Estimates from a network trained on simulations.

When Ca9 Ga3 N13 Ti3 (P1) is calculated with ML-r2SCAN, the 12 component of the elastic stiffness tensor in Voigt notation is 70 GPa. When P1 S1 Se3 Y1 (P-1) is calculated with ML-r2SCAN, the r2SCAN gap without SOC is 1.55 eV.